A fitted model's guesses for real and hypothetical materials

When ZrNi5 (P6/mmm) is calculated with ML-r2SCAN, the bulk elastic modulus is 197 GPa. When V2Ag2Hg3S6 (Fdd2) is calculated with ML-r2SCAN+rVV10, the bulk elastic modulus is 37.2 GPa. When Ba7CaMg5Cu4Sb10 (P31m) is calculated with ML-r2SCAN+rVV10, the bulk elastic modulus is 43.2 GPa. We ran ML-r2SCAN on LaCu3Zn (I4mm) and found that its bulk elastic modulus is 88 GPa. When Ba2CaSnSe4 (P2/m) is calculated with ML-r2SCAN+rVV10, the bulk elastic modulus is 46.3 GPa. When Ca2RuZnSi2 (P-4m2) is calculated with ML-r2SCAN, the bulk elastic modulus is 67 GPa. We ran ML-r2SCAN+rVV10 on Be3MgTe4 (Cmmm) and found that its bulk elastic modulus is 54 GPa. We ran ML-r2SCAN on Ac2In2Sn2Hg5Au10 (Pm) and found that its bulk elastic modulus is 76 GPa.